Surrogate-model predictions

formula; method; remark; work of separation [J/m²]
cubic LuS (100)/orthorhombic NiSi (111); estimated r2SCAN+rVV10; -; 2.43
Fm-3m Fe3Si(111) on Fm-3m K2PtCl6(110); estimated r2SCAN+rVV10; this method failed a lab check: work of separation; 1.56
hexagonal ZrTe (10-10)/hexagonal GaN (11-20); estimated r2SCAN+rVV10; this method failed a lab check: work of separation; 0.79
hexagonal AlTi4N3 (0001)/cubic YbIn (110); estimated r2SCAN+rVV10; -; 3.14
cubic LiTl (110)/cubic GaN (110); estimated r2SCAN+rVV10; this method failed a lab check: work of separation; 1.42
tetragonal Ba2Nb5O9 (001)/cubic HfN (100); estimated r2SCAN+rVV10; -; 1.5
P63/mmc Ru2B3(10-12) on I41/amd HfSiO4(110); estimated r2SCAN+rVV10; this method failed a lab check: work of separation; 1.19
rock salt-type BaO (110) covered by Zn (0001); estimated r2SCAN+rVV10; this method failed a lab check: a work of adhesion's change between two substrates; 1.1